Estimated by a model fitted to DFT

Within ML-predicted r²SCAN+rVV10, face-centered cubic Rh (110) on a tetragonal TaRu (110) substrate is found to have a work of separation of 5.6 J m⁻².
rhombohedral Bi (0001) on a C54 RuAl2 (001) substrate was studied in ML-predicted r²SCAN+rVV10 (remark: this method failed a lab check: work of separation), where its work of separation equals 1.4 J m⁻².
trigonal BaSb2O6 (10-12) on a t-ZrO2 (100) substrate was studied in ML-predicted r²SCAN+rVV10, where its work of separation equals 2 J m⁻².
Within ML-predicted r²SCAN+rVV10, monoclinic MoO2 (100) on a rhombohedral Bi3Se4 (0001) substrate is found to have a work of separation of 0.7 J m⁻².
CoAl (110)/YTaO4 (010) (M′-fergusonite structure) was studied in ML-predicted r²SCAN+rVV10 (remark: this method failed a lab check: a work of adhesion's change between two substrates), where its work of separation equals 0.8 J m⁻².
Within ML-predicted r²SCAN+rVV10, hexagonal InGaO3 (11-20) on an antiferroelectric PbZrO3 (001) substrate is found to have a work of separation of 2 J m⁻².
Within ML-predicted r²SCAN+rVV10, cubic ZnTe (100) on a half-Heusler LiAlSi (110) substrate is found to have a work of separation of 0.7 J m⁻².
Within ML-predicted r²SCAN+rVV10, P-6m2 NbN(10-12) on Fm-3m ScAs(100) is found to have a work of separation of 2.4 J m⁻².
cubic LaMg2 (100) on a hexagonal Dy (0001) substrate was studied in ML-predicted r²SCAN+rVV10, where its work of separation equals 2 J m⁻².
fcc Cu (111) on a rhombohedral Ni3Se2 (11-20) substrate was studied in ML-predicted r²SCAN+rVV10, where its work of separation equals 3 J m⁻².
Within ML-predicted r²SCAN+rVV10, P63/mmc RhTe(10-10) on Pm-3m MgAg(111) is found to have a work of separation of 1.6 J m⁻².
Within ML-predicted r²SCAN+rVV10, orthorhombic LaScO3 (001) on an orthorhombic Sr2Nb2O7 (010) substrate is found to have a work of separation of 1.2 J m⁻².
cubic TbHg (111) on a cubic LuNiSb (100) substrate was studied in ML-predicted r²SCAN+rVV10 (remark: this method failed a lab check: work of separation), where its work of separation equals 2.2 J m⁻².
Cd (0001)/TiSi (110) (FeB structure) was studied in ML-predicted r²SCAN+rVV10 (remark: this method has passed no lab check, and failed one on pairs that react), where its work of separation equals 1.4 J m⁻².
Within ML-predicted r²SCAN+rVV10, monoclinic MgV2O6 (10-1) on a cubic SrO (100) substrate is found to have a work of separation of 0.8 J m⁻².
P63/mmc NiSb(0001) on P6/mmm BaAg5(0001) was studied in ML-predicted r²SCAN+rVV10, where its work of separation equals 2.2 J m⁻².
cubic TaC (100) on a tetragonal AcOCl (001) substrate was studied in ML-predicted r²SCAN+rVV10 (remark: this method failed a lab check: work of separation), where its work of separation equals 0.4 J m⁻².
Within ML-predicted r²SCAN+rVV10, cubic TiC (100) on an inverse perovskite Ti3InN (100) substrate is found to have a work of separation of 4.6 J m⁻².
hexagonal Mg (0001) on a tetragonal Cu2HgSiTe4 (001) substrate was studied in ML-predicted r²SCAN+rVV10 (remark: this method failed a lab check: work of separation), where its work of separation equals 0.7 J m⁻².
rhombohedral LaAlO3 (11-20) on a tetragonal CuInS2 (110) substrate was studied in ML-predicted r²SCAN+rVV10, where its work of separation equals 1.3 J m⁻².
L12 ThRh3 (110) on an ilmenite-type CaSnO3 (10-14) substrate was studied in ML-predicted r²SCAN+rVV10 (remark: this method failed a lab check: work of separation), where its work of separation equals 2.4 J m⁻².
Within ML-predicted r²SCAN+rVV10, Cmcm NiB(010) on F-43m TiPtSn(100) (remark: this method failed a lab check: work of separation) is found to have a work of separation of 2.4 J m⁻².
Fd-3m TiW(100) [bcc (100)] on P4/nmm ZrSiS(001) was studied in ML-predicted r²SCAN+rVV10, where its work of separation equals 2.3 J m⁻².
MgCu2-type ZrW2 (100) on a hexagonal MoP (0001) substrate was studied in ML-predicted r²SCAN+rVV10, where its work of separation equals 5.2 J m⁻².
Within ML-predicted r²SCAN+rVV10, body-centered cubic W (111) on a tetragonal TeO2 (110) substrate (remark: this method failed a lab check: work of separation) is found to have a work of separation of 3 J m⁻².
cubic RuAl (110) on a cubic Rb2O (100) substrate was studied in ML-predicted r²SCAN+rVV10 (remark: this method failed a lab check: work of separation), where its work of separation equals 0.5 J m⁻².
Within ML-predicted r²SCAN+rVV10, cubic Sc3InN (100) on a tetragonal NbAs (001) substrate is found to have a work of separation of 3 J m⁻².
Within ML-predicted r²SCAN+rVV10, tetragonal MnAl (001) on a β-BeO2H2 (001) substrate (remark: this method failed a lab check: work of separation) is found to have a work of separation of 0.9 J m⁻².
Within ML-predicted r²SCAN+rVV10, R3m InSe(0001) on F-43m SiC(111)A is found to have a work of separation of 0.6 J m⁻².
Fd-3m NdPt2(111) on P-31m PbSb2O6(11-20) was studied in ML-predicted r²SCAN+rVV10 (remark: this method failed a lab check: work of separation), where its work of separation equals 3.4 J m⁻².
Within ML-predicted r²SCAN+rVV10, AgMg (110)/LiYF4 (112) (scheelite structure) (remark: this method failed a lab check: a work of adhesion's change between two substrates) is found to have a work of separation of 0.5 J m⁻².
fcc Cu (100) on an orthorhombic ScSi (001) substrate was studied in ML-predicted r²SCAN+rVV10, where its work of separation equals 2.7 J m⁻².